Output of a DFT surrogate for materials that may not exist (not first-principles results):

Within ML-r2SCANh, CdTi(CoO3)2 (P1) (remark: without LO-TO splitting) is found to have a highest zone-center phonon of 727 cm-1.